Learned estimates of DFT results:

## SrLa7Zn16Pd4Au12 (I-4m2)
ML-DFT-r2SCAN results
elastic stiffness constant C66: 23.5 GPa

## Sr2ZrMnInAu4 (P4/mbm)
ML-DFT-r2SCAN results
elastic stiffness constant C66: 27.7 GPa

## ScPt6Ga6 (Immm, #71)
ML-DFT-r2SCAN results
elastic stiffness constant C66: 54.8 GPa

## Ho8Hf3Sn9Hg3Pb9Se48 (P-1)
ML-DFT-r2SCAN results
elastic stiffness constant C66: 22.2 GPa

## Nb3Sn2N2 (I4/mmm)
ML-DFT-r2SCAN results
elastic stiffness constant C66: 98.3 GPa

## SrPd2In (Pmmn)
ML-r2SCAN+rVV10 results
elastic stiffness constant C66: 31.4 GPa

## Fe3Rh4Au (P4/mmm, #123)
ML-DFT-r2SCAN results
elastic stiffness constant C66: 82.7 GPa

## LaSc2Ga9 (I41/amd, #141)
ML-DFT-r2SCAN results
elastic stiffness constant C66: 44.6 GPa

## FeNi2GeN (Cmcm, #63)
ML-DFT-r2SCAN results
elastic stiffness constant C66: 65.0 GPa

## Mg2TiH6 (Pbam)
ML-DFT-r2SCAN results
elastic stiffness constant C66: 48.3 GPa

## BaZn3Cu3Sn6Ir6 (C2)
ML-DFT-r2SCAN results
elastic stiffness constant C66: 52.9 GPa

## Sc5V2ZnGa3Au6 (Immm, #71)
ML-DFT-r2SCAN results
elastic stiffness constant C66: 68.6 GPa

## La3AgB (Cmcm, #63)
ML-DFT-r2SCAN results
elastic stiffness constant C66: 15.4 GPa

## ZrGaS (P21, #4)
ML-DFT-r2SCAN results
elastic stiffness constant C66: 80.0 GPa

## Pr9Ti3Ga6SiNiIr2 (Amm2, #38)
ML-DFT-r2SCAN results
elastic stiffness constant C66: 47.9 GPa

## Ba4Cu3Sc (Pmm2, #25)
ML-DFT-r2SCAN results
elastic stiffness constant C66: 8.7 GPa